Machine-learning estimates, not calculations

At the ML-predicted r2SCAN+rVV10 level, the cubic InP(110)/cubic RbI(110) interface shows a work of separation of 0.3 J/m².
At the ML-predicted r2SCAN+rVV10 level, the cubic YP(100)/cubic ZnTe(110) interface (remark: this method failed a lab check: work of separation) shows a work of separation of 0.4 J/m².
At the ML-predicted r2SCAN+rVV10 level, the cubic MgPd(110)/hexagonal BaAg5(11-21) interface shows a work of separation of 1.8 J/m².
According to ML-predicted r2SCAN+rVV10, I4/mmm Hf3Te2(001) on Fm-3m NaBr(100) (remark: this method failed a lab check: work of separation) has a work of separation of 0.2 J/m².
According to ML-predicted r2SCAN+rVV10, the hexagonal YGa2(11-20)/hexagonal NbN(10-12) interface has a work of separation of 2.8 J/m².
At the ML-predicted r2SCAN+rVV10 level, the cubic NbIr3(100)/tetragonal ZnCN2(110) interface (remark: this method failed a lab check: work of separation) shows a work of separation of 1.6 J/m².
At the ML-predicted r2SCAN+rVV10 level, the cubic Al(110)/monoclinic Y2S3(10-1) interface (remark: this method failed a lab check: work of separation) shows a work of separation of 0.6 J/m².
At the ML-predicted r2SCAN+rVV10 level, Fm-3m Ir(110) on Pm-3m CsPbF3(110) (remark: this method failed a lab check: work of separation) shows a work of separation of 1.2 J/m².
At the ML-predicted r2SCAN+rVV10 level, the trigonal NiTe2(0001)/cubic ZnSe(111)A interface (remark: this method failed a lab check: work of separation) shows a work of separation of 0.5 J/m².
At the ML-predicted r2SCAN+rVV10 level, the tetragonal CoPt(100)/rhombohedral BaGeF6(01-12) interface (remark: this method failed a lab check: work of separation) shows a work of separation of 0.6 J/m².
At the ML-predicted r2SCAN+rVV10 level, P-6m2 NbN(10-10) on P41212 TeO2(101) (remark: this method failed a lab check: work of separation) shows a work of separation of 0.7 J/m².
At the ML-predicted r2SCAN+rVV10 level, the tetragonal Hf2Si(101)/orthorhombic Cu2MgSiSe4(010) interface (remark: this method failed a lab check: work of separation) shows a work of separation of 1.9 J/m².